Estimates for ideal, clean interfaces

| crystal | method | remark | work of separation [J/m²] |
|---|---|---|---|
| P63/mmc Ru2B3(10-12) on Pm-3m Pd3Sn(100) | estimated r2SCAN+rVV10 | - | 4.22 |
| LaRh(010) [Cmcm] on top of Ta2B(001) [I4/mcm] | estimated r2SCAN+rVV10 | - | 3.07 |
| Ca(001) on N-ended TaN(0001) (tungsten carbide structure) | estimated r2SCAN+rVV10 | this method has passed no lab check, and failed one on pairs that react | 4.12 |
| YbIn(110) [Pm-3m] on top of NiSi(111) [Pnma] | estimated r2SCAN+rVV10 | - | 2.71 |
| Pm-3m MgAu(100) on Im-3m Na(111) | estimated r2SCAN+rVV10 | - | 1.56 |
| MoO2(010) [P21/c] on top of Sr3V2O8(0001) [R-3m] | estimated r2SCAN+rVV10 | this method failed a lab check: work of separation | 0.89 |
| Si(100) [Fd-3m] on top of Sr3Ti2O7(001) [I4/mmm] | estimated r2SCAN+rVV10 | - | 2.16 |
| SiO2(100) [P41212] on top of Ca3AsN(100) [Pnma] | estimated r2SCAN+rVV10 | - | 3.83 |
| RbAgO(110) [I4/mmm] on top of BaAl2Te4(100) [P4/nbm] | estimated r2SCAN+rVV10 | - | 0.24 |
| Ba2NF(0001) [R-3m] on top of Rb2PtCl6(111) [Fm-3m] | estimated r2SCAN+rVV10 | - | 0.56 |
| Ta3AlC2(0001) [P63/mmc] on top of AlN(0001)A [P63mc] | estimated r2SCAN+rVV10 | this method failed a lab check: work of separation | 4.37 |
| NdPt2(100) [Fd-3m] on top of Hf5Te4(100) [I4/m] | estimated r2SCAN+rVV10 | - | 1.67 |
| BaNb4O6(001) [P4/mmm] on top of MoSi2(001) [I4/mmm] | estimated r2SCAN+rVV10 | - | 1.49 |
| BaAg2(112) [Imma] on top of FeAl6(100) [Cmcm] | estimated r2SCAN+rVV10 | - | 1.74 |
| MgPd(110) [Pm-3m] on top of HfS3(001) [P21/m] | estimated r2SCAN+rVV10 | this method failed a lab check: work of separation | 1.18 |
| Cu2CdGeTe4(001) [I-42m] on top of SrTiO3(100) [Pm-3m] | estimated r2SCAN+rVV10 | - | 0.63 |